Values estimated by a neural network for known or invented materials (not simulated directly):

| Formula | Symmetry | System | Method | Formation energy E_f [eV] |
|---|---|---|---|---|
| Cs3K3Ba4Ta2O12 | No. 22 | neutral barium monovacancy (VBa), under barium-rich conditions | ML-DFT (r2SCAN) | 6.56 |